Machine-learning estimates:

Formula; Space group; Theory; Remark; Result
Ba2SnS5; P2_1/c; ML-HSE06 hybrid DFT; -; estimated band gap 2.89 eV
Co3Au; Pmma; ML-r2SCAN meta-GGA; -; estimated band gap 0.00 eV
tetragonal Cu2ZnGeSe4(001) with a cubic CdF2(110) overlayer; -; ML-r2SCAN+rVV10; this method failed a lab check; W_sep 0.62 J/m2
LiMgScTeSe2; Imm2; ML-r2SCAN meta-GGA; -; enthalpy of formation -1.54 eV per atom